Output of a DFT surrogate for possibly hypothetical materials:

ML-PBEsol predicts that CaGa₄Pd₂ (I4/mmm, tetragonal) has a shear modulus of 44.3 GPa. ML-RPBE gives a (100) slab of CSe₂Y₆ (P2₁/c, monoclinic) an energy of adsorption of OH (GGA-RPBE) of -2.59 eV. ML-HSE06+SOC gives the junction between Mg₀.₇₅Hg₀.₂₅S and GaAs on GaAs(001) (remark: this method failed a lab check) a CBO (second layer − the first layer) of 0.20 eV. ML-r2SCAN+rVV10 gives amorphous Al72Ga28 oxynitride with 22% N (remark: a learned potential made the glass) a formation energy of -2.45 eV per atom. ML-r²SCAN gives BeMg₄Pt₁₁ (Amm2, orthorhombic) a bulk modulus K of 193 GPa. ML-r2SCAN with HSE06 band edges predicts that Li on Cd's site in CdS (F-43m) (in the growth that favours it most) (remark: further charges may be stable) has a ΔHf (EF = E_VBM + Eg/2) of 0.42 eV. ML-r²SCAN predicts that the (10-10) surface of Mn3N (P6322) has a WF of 3.73 eV. ML-r²SCAN gives CrP₂RbS₇ (C2, monoclinic) (300 K) a lattice thermal conductivity κ_pure of isotopically pure material of 0.72 W/mK. ML-r²SCAN gives Hg₈In₃S₂ (Pma2, orthorhombic) a ΔEf of -0.13 eV per atom. ML-HSE06 gives MgFeTaO5 (C2/c) an estimated energy band gap of 4.01 eV. ML-r²SCAN gives BaCsH₃ (Pm3̄m, cubic) (remark: without LO-TO splitting) a highest Γ-point phonon frequency of 809 cm-1. ML-r2SCAN+rVV10 predicts that AsCs₂NaS₄ (C2/m, monoclinic) has an electron band mass of 1.04 m0. ML-r2SCAN with HSE06's shift gives glassy Si₀.₄₃Sn₀.₃₃Ca₀.₂₄O₁.₇₆ (remark: a learned potential made the glass; this method failed a lab check) an estimated E_Tauc of 4.11 eV. ML-RPBE predicts that a (111) slab of Ga₁₆Rh₇Ti₆ (Fm3̄m, cubic) has a C adsorption energy (RPBE) of 1.76 eV. ML-r²SCAN predicts that the IrZr/a-HfSiO₄ interface, with 4.5 interfacial O atoms per nm² (remark: a learned potential made the glass; this method failed a lab check) has an effective work function of 4.23 eV. ML-r²SCAN predicts that C2O3F6 (P-1) has a clamped-ion permittivity ε∞ computed with the r2SCAN functional of 1.92.